Output of a DFT surrogate for known or invented materials (not calculations):

Crystal	Theory	Remark	Reversible work per unit area to separate the interface into two free surfaces [J m-2]
V(110)/YF3(010)	ML-r2SCAN+rVV10	this method failed a lab check	0.73
Sc(0001) on B-ended NbB2(0001) (aluminium diboride structure)	ML-r2SCAN+rVV10	this method failed a lab check	5.65
Mo(110)/ZnF2(100)	ML-r2SCAN+rVV10	this method failed a lab check	1.60
Cu(111)/ZrC(001)	ML-r2SCAN+rVV10	this method failed a lab check	2.46
Tl(0001)/YAlO3(100)	ML-r2SCAN+rVV10	this method failed a lab check	0.61
CuAu(101)/CoSi2(110)	ML-r2SCAN+rVV10	this method failed a lab check	2.86
CuZn(110)/corundum-structured Al2O3(0001)	ML-r2SCAN+rVV10	this method failed a lab check	1.10
NiAl(110)/ZrO2-terminated BaZrO3(001)	ML-r2SCAN+rVV10	this method failed a lab check	1.24
RuAl(110) on NbC(001) (rock salt structure)	ML-r2SCAN+rVV10	this method failed a lab check	3.13
Ta(110)/TiSi-terminated Ti5Si3(10−11)	ML-r2SCAN+rVV10	this method failed a lab check	4.14
Au(111)/ZnAl2O4(001)	ML-r2SCAN+rVV10	this method failed a lab check	0.74
TiN(001)/Pd-terminated PdCoO2(0001)	ML-r2SCAN+rVV10	this method failed a lab check	3.55
Ni(111) on V2C(111) (ζ-Fe2N structure)	ML-r2SCAN+rVV10	this method failed a lab check	4.03
Na(110)/baddeleyite-structured ZrO2(−111)	ML-r2SCAN+rVV10	this method failed a lab check	0.67
Ag(001)/corundum-structured Ga2O3(01−12)	ML-r2SCAN+rVV10	this method failed a lab check	1.08
TiAl(101) on MoO2(010) (tugarinovite structure)	ML-r2SCAN+rVV10	this method failed a lab check	3.31
Cr(110)/ZrN(001)	ML-r2SCAN+rVV10	this method failed a lab check	2.76
Mo(110) on NaTaO3(120) (orthorhombic perovskite structure)	ML-r2SCAN+rVV10	this method failed a lab check	1.61
Ni(111)/Li2O(111)	ML-r2SCAN+rVV10	this method failed a lab check	0.73
Tl(0001)/LaScO3(001)	ML-r2SCAN+rVV10	this method failed a lab check	0.58
Be(0001)/LiF(110)	ML-r2SCAN+rVV10	this method failed a lab check	0.46
Tl(0001)/Ta2Si(112)	ML-r2SCAN+rVV10	this method failed a lab check	1.79
Pd(001)/Si-terminated Mo3Si(110)	ML-r2SCAN+rVV10	this method failed a lab check	4.29
Tl(0001)/HfC(110)	ML-r2SCAN+rVV10	this method failed a lab check	2.09